Machine-learning estimates, not calculations

surrogate HSE run on ordered Hf0.5Zr0.5O2 (Pc, no. 7), defect pair of a Ga substitutional on Hf and a Cu interstitial, an ordered alloy (remark: shallow levels aren't counted) finished: (0/-2) CTL above the VBM = 4.88 eV
estimated HSE run on HfO2 (Pca2_1, no. 29), defect pair of a La substitutional on Hf and a W substitutional on Hf (remark: shallow levels aren't counted) finished: (+1/0) CTL below the CBM = 2.88 eV
ML-estimated HSE run on monoclinic O2Zr, defect pair of a C substitutional on Zr and an In substitutional on Zr finished: association energy for C_Zr^+1 + In_Zr^-1 → (C_Zr-In_Zr)^0 (positive if bound) = 0.67 eV
surrogate HSE run on 4H-CSi, defect pair of an Ag substitutional on Si and an O interstitial (remark: shallow levels aren't counted) finished: (+1/0) CTL above the VBM = 0.44 eV